Estimates for ideal, clean interfaces

| Formula | Method | Remark | Result |
|---|---|---|---|
| ZrS(001) (P4/nmm) deposited on TiO2(112) (I41/amd) | surrogate r2SCAN+rVV10 | this method failed a lab check: work of separation | ideal work of separation (W_sep) 0.66 J m-2 |
| SiSe2(010) (Ibam) deposited on AgIn5Se8(001) (P-42m) | surrogate r2SCAN+rVV10 | - | ideal work of separation (W_sep) 0.28 J m-2 |
| Mo5Ge3(110) (I4/mcm) deposited on Nb5Se4(100) (I4/m) | surrogate r2SCAN+rVV10 | - | ideal work of separation (W_sep) 1.41 J m-2 |
| P6/mmm ScB2(11-20) on P4/nmm ZrSiSe(001) | surrogate r2SCAN+rVV10 | - | ideal work of separation (W_sep) 1.1 J m-2 |
| Fm-3m LaH2(110) on Fm-3m Ni(100) | surrogate r2SCAN+rVV10 | - | ideal work of separation (W_sep) 2.14 J m-2 |
| Fddd TiSi2(001) on R-3m RbLuS2(0001) | surrogate r2SCAN+rVV10 | this method failed a lab check: work of separation | ideal work of separation (W_sep) 0.27 J m-2 |
| TiN(001) on ZrC(001) (rock salt structure) | surrogate r2SCAN+rVV10 | this method has passed no lab check, and failed one on pairs that react | separation work 1.44 J m-2 |
| P-421c Pd4S(110) on P6/mmm ZrB2(11-20) | surrogate r2SCAN+rVV10 | - | ideal work of separation (W_sep) 4.46 J m-2 |
| WC(10-10) (P-6m2) deposited on PtSe2(0001) (P-3m1) | surrogate r2SCAN+rVV10 | - | ideal work of separation (W_sep) 0.6 J m-2 |
| ScGe(010) (Cmcm) deposited on SrTiO3(110) (Pm-3m) | surrogate r2SCAN+rVV10 | this method failed a lab check: work of separation | ideal work of separation (W_sep) 1.5 J m-2 |
| InP(111)A (F-43m) deposited on TlBiS2(0001) (R-3m) | surrogate r2SCAN+rVV10 | - | ideal work of separation (W_sep) 0.36 J m-2 |
| Ir3Si(001) (I4/mcm) deposited on HfMo2(100) (Fd-3m) | surrogate r2SCAN+rVV10 | - | ideal work of separation (W_sep) 6.19 J m-2 |
| Zn(0001) on N-ended MoN(11−20) (δ-MoN structure) | surrogate r2SCAN+rVV10 | this method has passed no lab check, and failed one on pairs that react | separation work 0.8 J m-2 |
| NbSe2(0001) (P63/mmc) deposited on AgAuF4(112) (I4/mcm) | surrogate r2SCAN+rVV10 | this method failed a lab check: work of separation | ideal work of separation (W_sep) 0.26 J m-2 |
| CuS2(100) (Pa-3) deposited on NbSe2(0001) (P63/mmc) | surrogate r2SCAN+rVV10 | - | ideal work of separation (W_sep) 0.32 J m-2 |
| YbPd(110) (Pm-3m) deposited on AlInP2(100) (P-4m2) [zincblende (110)] | surrogate r2SCAN+rVV10 | this method failed a lab check: work of separation | ideal work of separation (W_sep) 1.69 J m-2 |
| ThN(100) (Fm-3m) deposited on Tl(0001) (P63/mmc) | surrogate r2SCAN+rVV10 | - | ideal work of separation (W_sep) 1.34 J m-2 |
| LaRh2(111) (Fd-3m) deposited on CoSi(111) (P213) | surrogate r2SCAN+rVV10 | - | ideal work of separation (W_sep) 3.47 J m-2 |
| Pd(001) on C-ended Ti3AlC(001) (antiperovskite structure) | surrogate r2SCAN+rVV10 | this method has passed no lab check, and failed one on pairs that react | separation work 4.08 J m-2 |
| AuZn(100) (Pm-3m) deposited on Ta(110) (Im-3m) | surrogate r2SCAN+rVV10 | - | ideal work of separation (W_sep) 3.71 J m-2 |
| Mg(10-11) (P63/mmc) deposited on Ni3P(100) (I-4) | surrogate r2SCAN+rVV10 | - | ideal work of separation (W_sep) 2.72 J m-2 |
| P63/mmc VP(10-10) on Pmmn Ag3Sn(001) | surrogate r2SCAN+rVV10 | - | ideal work of separation (W_sep) 1.5 J m-2 |
| Cr3C2(001) (Pnma) deposited on AgCl(110) (Fm-3m) | surrogate r2SCAN+rVV10 | this method failed a lab check: work of separation | ideal work of separation (W_sep) 1.95 J m-2 |
| PbS(100) (Fm-3m) deposited on Nb2Se9(010) (P-1) | surrogate r2SCAN+rVV10 | - | ideal work of separation (W_sep) 0.46 J m-2 |